Estimates, from a fitted model

Columns: ML-estimated smallest direct gap [eV]; ML-estimated fundamental gap [eV]
CaCu3Sn4O12 is 2.86 2.4
N2H8SeCl6 is 3.68 3.3
Ir3TeO8 is 0.85 1.1
In0.69Ga0.31As is 0.78 0.59
HfPF is 1.57 1.3
Sr3SmTi3N7 is 1.81 1.6
Zn0.75Cd2.25P2 is 0.89 0.8
Al6Ge7SeS16 is 2.60 2.3
ZnGe2 is 0.87 0.74
In2Sn3S6 is 1.57 1.4
Pb3Se2Cl2 is 1.91 1.6
Al4GeC4 [P63mc] is 2.87 2.3
Sr0.2Ba0.8CaC2O6 is 6.78 6.4
Cs2AgBiBr1.58I4.42 is 2.07 2.0
Si0.9Sn0.1 is 1.42 0.9